# Properties predicted by machine learning for real and hypothetical materials (not calculations)

[ML-r2SCAN meta-GGA] NbMnAs2 (No. 123): lowest plasmon = 19.7 eV
[ML-r2SCAN meta-GGA] Ca9AlIn3SnBr3 (No. 160): lowest plasmon = 11.0 eV
[ML-r2SCAN meta-GGA] Y3Rh4Sr (No. 194): lowest plasmon = 10.3 eV
[ML-r2SCAN meta-GGA] Ge3Ni2Ag4 (C2/m): lowest plasmon = 13.3 eV
[ML-r2SCAN meta-GGA] Mg3CuGa3 (C2/m): lowest plasmon = 13.3 eV
[ML-r2SCAN meta-GGA] HfFeSrSi2 (I-4m2): lowest plasmon = 15.1 eV
[ML-r2SCAN meta-GGA] CaTi4Au5 (No. 123): lowest plasmon = 11.8 eV
[ML-r2SCAN meta-GGA] Sc3Pt2Zn3 (No. 189): lowest plasmon = 13.0 eV
[ML-r2SCAN meta-GGA] Mn3LaN (Pm-3m): lowest plasmon = 12.3 eV
[ML-r2SCAN meta-GGA] Mn2RhPt (No. 123): lowest plasmon = 14.3 eV
[ML-r2SCAN meta-GGA] Mg4Rh2Bi5 (No. 10): lowest plasmon = 13.8 eV
[ML-r2SCAN meta-GGA] BaPdZn (No. 187): lowest plasmon = 5.9 eV
[ML-r2SCAN meta-GGA] Nb12ZnAl3 (No. 47): lowest plasmon = 19.4 eV
[ML-r2SCAN meta-GGA] La2NbP3Rh (No. 10): lowest plasmon = 15.4 eV
[ML-r2SCAN meta-GGA] Ta4InGeC2 (No. 187): lowest plasmon = 20.3 eV
[ML-r2SCAN meta-GGA] Co2AuZn (Cmcm): lowest plasmon = 13.3 eV
[ML-r2SCAN+rVV10] Ir2Be (P-3m1): lowest plasmon = 21.3 eV
[ML-r2SCAN meta-GGA] LiRhSn2 (No. 26): lowest plasmon = 14.6 eV
[ML-r2SCAN meta-GGA] TaAsSe (No. 71): lowest plasmon = 21.4 eV
[ML-r2SCAN meta-GGA] Mg2AuGe (No. 11): lowest plasmon = 13.2 eV
[ML-r2SCAN meta-GGA] La2Si6PtAu (P-4m2): lowest plasmon = 15.2 eV
[ML-r2SCAN meta-GGA] La2Pd3ZnGe4 (No. 115): lowest plasmon = 13.9 eV
[ML-r2SCAN meta-GGA] Ag2Ga2Sn (No. 127): lowest plasmon = 11.8 eV
[ML-r2SCAN meta-GGA] Gd3Dy3Ag4Ir14 (No. 166): lowest plasmon = 14.5 eV
[ML-r2SCAN meta-GGA] Pd4Ta3 (No. 12): lowest plasmon = 13.3 eV
[ML-r2SCAN meta-GGA] Ca5Cu2Ni2 (No. 64): lowest plasmon = 9.0 eV
[ML-r2SCAN meta-GGA] Sc4AuIr (F-43m): lowest plasmon = 12.5 eV
[ML-r2SCAN meta-GGA] YZr2Al (No. 123): lowest plasmon = 14.6 eV
[ML-r2SCAN meta-GGA] Ta5Ga2C3 (No. 166): lowest plasmon = 21.7 eV
[ML-r2SCAN meta-GGA] Sr2ScAl (No. 11): lowest plasmon = 10.1 eV
[ML-r2SCAN meta-GGA] HfZn2Al (No. 63): lowest plasmon = 15.5 eV
[ML-r2SCAN meta-GGA] BaNiSi (No. 62): lowest plasmon = 10.9 eV